Estimates for ideal, clean interfaces

Calculations on the tetragonal HfH2(101)/orthorhombic CaTi2O4(001) interface with surrogate r2SCAN+rVV10 yield a W_sep of 1.89 J/m2.
Calculations on the hexagonal TaS2(0001)/hexagonal Hf2S(10-10) interface with surrogate r2SCAN+rVV10 yield a W_sep of 1.57 J/m2.
Calculations on the Be(0001)/pseudobrookite-type Ta3N5(110) interface with surrogate r2SCAN+rVV10 (remark: this method failed its lab check) yield a W_sep of 1.56 J/m2.
With surrogate r2SCAN+rVV10, we obtain for the face-centered cubic Au(100)/cubic CsCl(110) interface (remark: this method failed a lab check: work of separation) a W_sep of 0.46 J/m2.